These calculated values have been blurred a little, so none is exact.

For a system consisting of an InOBr/HfNCl van der Waals heterostructure (remark: this method failed a lab check: barrier for holes), the approximate r2SCAN+rVV10 with HSE06 band edges hole barrier from HfNCl into InOBr is about 0.55 eV.
For diffusion of the Zn_Al-V_Al complex in monoclinic Al2O3 (C2/m, θ-phase, q=-4) (remark: The guest and the vacancy have formal charges of one sign, so they may repel, and be kept together only by the definition), approximate r²SCAN gives the migration energy barrier along the [0 1 0] direction as 2.11 eV.
Using approximate r2SCAN+rVV10 with HSE06 band edges, we find that the electron barrier from AlN into PbSe for Fm-3m PbSe(100) on P63mc AlN(10-10) is -3.1 eV.
Evaluating the pairing energy (positive means attraction) for neutral defects for substitutional N on the O site adjacent to substitutional Ti on the Hf site in orthorhombic HfO2 (Pca2_1) with approximate HSE06 gives 1.15 eV.
Here the Schottky barrier Φp for VSn2 on ZnO(0001) (remark: this method failed its lab check) is given by approximate r2SCAN with HSE06 band edges as about 3.23 eV.
The entry for the 4H-SiC(0001)–FeSn interface (remark: this method failed its lab check) records the approximate r2SCAN with HSE06 band edges Schottky barrier Φn as about 1.51 eV.
With the approximate r2SCAN with HSE06 band edges functional, the Schottky barrier Φn for the diamond(110)–Hf3Ge2 interface (remark: this method failed its lab check) works out to 4.17 eV.
With exchange and correlation described by approximate r²SCAN, the ΔE relative to the closest pair (lowest found, q = -2, d = 6.13 Å) for Zn on Ga's site next to Zn on Ga's site in zinc-blende GaSb (F-43m) is 0.03 eV.
The ideal work of separation with unrelaxed surfaces obtained with approximate r²SCAN for crystalline Nb3Ru on an a-HfSiO4 substrate, interfacial oxygen 4.5 nm⁻² (remark: a learned potential made the glass) is about 1.5 J/m2.
Note on substitutional Si on the B site adjacent to a missing N atom in c-BN: (2-/1-) charge transition level below the CBM with approximate HSE06 is about 1.8 eV.
What does approximate r2SCAN+rVV10 with HSE06 band edges give for the electron barrier from arsenene into WTeS of WTeS on arsenene? about -0.71 eV.
Question: For MgAl2S4 on MoSe2 (remark: this method failed a lab check: barrier for holes), what is the hole barrier from MoSe2 into MgAl2S4 in approximate r2SCAN+rVV10 with HSE06 band edges? Answer: 0.41 eV.
For the diamond(111)–NiSb interface (remark: this method failed its lab check), approximate r2SCAN with HSE06 band edges gives the Schottky barrier Φp as about 1.04 eV.
System: the TaS2–single-layer WSi2N4 interface; functional: approximate r2SCAN+rVV10; work of separation without relaxation: 0.51 J/m2.
The approximate r²SCAN value of the max. ETS over solute jumps for diffusion of the Cl_Te-V_Te complex in cubic CdTe (F-43m, zinc-blende, q=+3) (remark: The guest and the vacancy have formal charges of one sign, so they may repel, and be kept together only by the definition; The lowest form's or the saddle's largest moves, in the smaller cell and then in HSE06, add up to over 0.8 Å, so HSE06's value is less sure) is about 0.3 eV.
With approximate r²SCAN, the barrier to long-range migration in three dimensions for interstitial F diffusion in cubic SiGe (F-43m, ordered zinc-blende, q=-1) is about 1.05 eV.
Approximate r²SCAN | diffusion of the Sn_Zr-V_Zr complex in monoclinic ZrO2 (P2_1/c, monoclinic, q=-4) | upper limit of the migration energy within the (1 0 0) plane | about 2.8 eV
